Machine-learning estimates, not calculations

{"formula": "Fm3̄m Ir(100) grown on C2/m Nb₂Se(001)", "xc": "ML-predicted r2SCAN+rVV10", "ideal work of separation [J/m^2]": 2.96}
{"formula": "Fd3̄m Ti₂C(100) grown on Pnnm CaCl₂(100)", "xc": "ML-predicted r2SCAN+rVV10", "remark": "this method failed a lab check: work of separation", "ideal work of separation [J/m^2]": 0.79}
{"formula": "MoN(101̄0) (δ-MoN type)–Ba(110) interface", "xc": "ML-predicted r2SCAN+rVV10", "remark": "this method has passed no lab check, and failed one on pairs that react", "ideal work of separation [J/m^2]": 1.86}
{"formula": "Pm3̄m TiIr₃(100) grown on R3̄m Sb₂Te₃(0001)", "xc": "ML-predicted r2SCAN+rVV10", "remark": "this method failed a lab check: work of separation", "ideal work of separation [J/m^2]": 2.13}
{"formula": "Fm-3m HfN(100) on Pnma BaCl2(100)", "xc": "ML-predicted r2SCAN+rVV10", "remark": "this method failed a lab check: work of separation", "ideal work of separation [J/m^2]": 0.7}
{"formula": "B-terminated ScB₂(112̄1) (aluminium diboride type)–Sc(0001) interface", "xc": "ML-predicted r2SCAN+rVV10", "remark": "this method has passed no lab check, and failed one on pairs that react", "ideal work of separation [J/m^2]": 4.67}
{"formula": "Fddd Ag₂SeO₄(011) grown on Amm2 BaTiO₃(010)", "xc": "ML-predicted r2SCAN+rVV10", "ideal work of separation [J/m^2]": 1.32}
{"formula": "Fm3̄m K₂Te(111) grown on P3₁21 GeO₂(101̄0)", "xc": "ML-predicted r2SCAN+rVV10", "ideal work of separation [J/m^2]": 1.13}